Calculated results with some random noise added

compound & space group & case & method & remark & result \\
\hline
HfZrO4 & Pc & H_i interstitial beside the oxygen vacancy, an ordered alloy & approximate HSE06 & - & reaction energy gain for v_O(0) + H_i(-1) → v_O–H_i(-1) 0.77 eV \\
polar orthorhombic HfO2 & - & Ta replacing a Hf atom paired with Zr in place of one Hf atom & approximate HSE06 & - & defect-pair binding energy for Ta_Hf(-1) + Zr_Hf(0) → Ta_Hf–Zr_Hf(-1) 0.24 eV \\
monoclinic ZrO2 & - & substitutional niobium on the zirconium sublattice next to an oxygen vacancy & approximate HSE06 & - & defect-pair binding energy for Nb_Zr(-1) + v_O(-1) + e⁻ → Nb_Zr–v_O(-3) 0.2 eV \\
alpha-quartz SiO2 & P3221 & C at a Si site paired with C on the Si site & approximate HSE06 & the host may rearrange around C_Si–C_Si(-1) & binding energy (positive if they attract) (C_Si(0) + C_Si(0) + e⁻ → C_Si–C_Si(-1)) 1.14 eV \\
β-SiC & - & B on C's site next to N on C's site & approximate HSE06 & - & charge-conserving binding energy for B_C(0) + N_C(+1) → B_C–N_C(+1) -0.05 eV \\
alpha-Al2O3 & R-3c & Cl occupying one O site in the first coordination shell of a vacant O site & approximate HSE06 & - & binding energy for Cl_O(+1) + v_O(-1) → Cl_O–v_O(0) 1.73 eV \\
wurtzite GaN & - & Ca on Ga's site next to S on N's site & approximate HSE06 & - & binding energy (positive if they attract) (Fermi level at mid-gap) 0.75 eV \\